1. In0.375Ga0.625As0.8125Sb0.1875/InAs1−xPx (x = 0.3125) heterojunction, strained to In0.375Ga0.625As (001): ML-HSE06 with spin–orbit coupling (remark: this method failed a lab check) barrier height for holes going from In0.375Ga0.625As0.8125Sb0.1875 to InAs0.6875P0.3125 0.24 eV
2. InxGa1−xP (x = 0.5)/GaAs1−xSbx (x = 0.5625) heterojunction, strained to GaAs (001): ML-HSE06 with spin–orbit coupling (remark: this method failed a lab check) barrier height for holes going from In0.5Ga0.5P to GaAs0.4375Sb0.5625 -1.17 eV